| formula | symmetry | system | method | remark | formation energy E_f of the defect with charge +1 for a Fermi level at the top of the valence band [eV] |
|---|---|---|---|---|---|
| BaSi2Ge2O9 | Cc | vacancy on the barium sublattice (V_{Ba}), in the growth that favours it most | ML-r²SCAN with HSE06 band edges | further charges may be stable | 4.56 |
| potassium gold selenide KAuSe | Cmcm | nitrogen on the selenium site (N_{Se}), in the growth that favours it most | ML-r²SCAN+rVV10 with HSE06 band edges | further charges may be stable | 3.59 |
| barium calcium hafnium oxide BaCaHf2O6 | Pmc21 | vacancy on the hafnium sublattice (V_{Hf}), in the growth that favours it most | ML-r²SCAN with HSE06 band edges | further charges may be stable | 5.02 |
| In5Sb3S3 | Pmm2 | S on In's site, in the growth that favours it most | ML-r²SCAN with HSE06 band edges | further charges may be stable | 2.39 |